Surrogate-model predictions for real and hypothetical materials

C15H14O2 (space group P-1); ML-r²SCAN+rVV10 (remark: without LO-TO splitting); highest-frequency Γ mode without LO–TO splitting 3169 1/cm
terbium magnesium mercury sulfide Tb8Mg3HgS16 (space group Cmcm); ML-r2SCAN (remark: without LO-TO splitting); highest-frequency Γ mode without LO–TO splitting 378 1/cm
O6H4CdN4S2 (space group P21/m); ML-r²SCAN+rVV10 (remark: without LO-TO splitting); highest-frequency Γ mode without LO–TO splitting 3582 1/cm
Sn5PoRuSeS5 (space group P-1); ML-r2SCAN (remark: without LO-TO splitting); highest-frequency Γ mode without LO–TO splitting 303 1/cm